MgGa2 on CdS(10-10) was studied in ML-r²SCAN, where its interface energy equals -0.26 J/m².
Within ML-r²SCAN, the (110) surface of ZnP2 (space group Pna21) (from the bulk band edges) is found to have an ionization potential of 5.08 eV.
La$_{5}$Zn (space group #82) was studied in ML-PBEsol, where its shear modulus equals 13.9 GPa.
Within ML-r2SCAN+rVV10, hafnium germanate (space group #119) is found to have a shear modulus of 78 GPa.
MgZrAs$_{2}$Se$_{6}$ (space group #166) was studied in ML-r2SCAN+rVV10, where its bulk modulus equals 37.2 GPa.
Within ML-r2SCAN+rVV10, a-Hf$_{0.67}$Sr$_{0.23}$Al$_{0.1}$O$_{1.57}$N$_{0.1}$ (remark: a learned potential made the glass) is found to have a formation energy of -3.48 eV/atom.
I-42d MgGeAs2(001) on Fm-3m SnF3(100) was studied in ML-r2SCAN+rVV10 with HSE06 band edges, where its valence offset (film less substrate) equals 2.48 eV.
NiHf$_{3}$S$_{6}$ (space group #11) was studied in ML-r²SCAN, where its electronic permittivity by r2SCAN equals 11.4.